formula & space group & system & theory & remark & result \\
\hline
Al0.25Ga0.75As/InP on GaAs(001) & - & - & ML-HSE06 + spin-orbit coupling & this method failed a lab check & electron barrier from the first layer into the second -0.34 eV \\
Ga3Pd4Hf & R-3m & - & ML-r2SCAN & - & predicted band gap 0.00 eV \\
Mo(110)/monolayer MoSSe (Se side down) & - & - & ML-r²SCAN+rVV10 & - & unrelaxed work of separation 1.60 J/m² \\
Bi3Co3Rb4KCs & I4/mmm & - & ML-r²SCAN+rVV10 & - & predicted band gap 0.56 eV \\
SnNb3C (111) & Cmcm & - & ML-r2SCAN & - & surface energy 1.93 J/m² \\
BaIrO4 & P1 & (1-10) surface & ML-r²SCAN+rVV10 & - & ionization energy 5.05 eV \\
In0.9375Al0.0625As/InAs0.375P0.375Sb0.25 on GaSb(110) & - & - & ML-HSE06 + spin-orbit coupling & this method failed a lab check & hole barrier from the first layer into the second -0.15 eV \\
K2RbBi2NbV2O12 & C2/c & temperature: 300 & ML-r2SCAN & - & mean lattice thermal conductivity with one isotope of each element at 300 K by the Boltzmann equation in r2SCAN 0.93 W/(m K) \\
Na3CH7 & P42/mnm & - & ML-HSE06 & - & formation energy -0.14 eV per atom \\
Nb3ScSe6 & P63/mcm & Se-on-Nb antisite defect (Se_Nb), in the growth that favours it most & ML-r²SCAN+rVV10 with HSE06 band edges & further charges may be stable & formation energy with Fermi level in mid gap 2.56 eV \\
RhGeSbO6 & P-31c & - & ML-QSGW & - & predicted band gap 4.15 eV \\
Sr2Zn3Sb2O2 & I4/mmm & at 300 K & ML-r2SCAN & - & isotopically pure lattice thermal conductivity 2.19 W/(m K) \\